Estimated by a model fitted to DFT

Co interstitial with charge +3 in ZrO2 [P42/nmc] (tetragonal) was studied in ML-r2SCAN, where its migration enthalpy equals 2.67 eV.

Within ML-predicted r2SCAN, C-site As with an adjacent C vacancy carrying total charge 0 in 4H-SiC is found to have an energy barrier for diffusion (excluding formation) of 4.25 eV.

A nearest-neighbor pair of Ti replacing an O atom and Ge in place of one Ti atom in anatase (TiO2) was studied in ML-predicted HSE06, where its complex binding energy, Ge_Ti(0) + Ti_O(+2) → Ge_Ti–Ti_O(+2) equals 0.88 eV.

La on Ge's site next to Pt on Ge's site in diamond-cubic Ge [Fd-3m] was studied in surrogate HSE06 (remark: shallow levels aren't counted), where its energy of the 0/-1 transition below the conduction band bottom equals 0.33 eV.

Within ML-HSE06 hybrid DFT, a defect pair of substitutional Ca on the Ge site and a vanadium interstitial in tetragonal germania is found to have an E_bind for neutral pair from neutral constituents (energy cost of separating the pair) of 6.32 eV.

Bi substituting for Si adjacent to the Pd_Si substitutional defect in silicon was studied in estimated HSE06, where its binding energy (positive if they attract) (Bi_Si(+1) + Pd_Si(-1) → Bi_Si–Pd_Si(0)) equals 0.57 eV.

A nearest-neighbor pair of an extra, interstitial Cu atom and a Na_Hf substitution in monoclinic HfO2 was studied in surrogate HSE06 (remark: shallow levels aren't counted), where its E(-2/-4) − E_VBM equals 5.53 eV.

Mobile interstitial Sb in the +5 charge state in LiTaO3 [R3c] (rhombohedral) was studied in ML-predicted r2SCAN, where its kinetic barrier to long-range diffusion equals 2.84 eV.